# Output of a DFT surrogate (not first-principles results)

formula & symmetry & case & method & result \\
\hline
orthorhombic Mn5Pt6Cu(010) & No. 71 & - & ML-RPBE & RPBE adsorption energy of H -0.36 eV \\
orthorhombic Ag2GeSe2S(010) & No. 44 & - & ML-r²SCAN & energy of fluorine adsorption with the regularized-restored SCAN (r²SCAN) functional 0.59 eV \\
Mg6Te10Pd3 & P2/m & (001) surface & an ML model of the study of adsorption in HSE06+D4 (starting from r2SCAN's structures) & ΔE_ads(CH3) at the HSE06-D4 level 0.70 eV \\
orthorhombic La2PtAu(001) & No. 26 & - & ML-r²SCAN & energy of hydrogen adsorption with the regularized-restored SCAN (r²SCAN) functional -0.59 eV \\
K3Al12O4N10 & P-42m & (100) surface & an ML model of the study of adsorption in HSE06+D4 (starting from r2SCAN's structures) & adsorption energy of hydrogen from HSE06 with the D4 dispersion correction -1.07 eV \\
tetragonal CaYNi4P4(103) & No. 123 & - & ML-BEEF-vdW, on RPBE's structures & adsorption energy ΔE_S calculated with the BEEF-vdW functional -1.40 eV \\
orthorhombic Zn2InN(120) & No. 25 & - & ML-r²SCAN & OH adsorption energy (r2SCAN) -0.62 eV \\
tetragonal TiHf2Ni2(201) & No. 127 & - & an ML model of the study of adsorption in HSE06+D4 (starting from r2SCAN's structures) & ΔE_ads(H2O) at the HSE06-D4 level -1.16 eV \\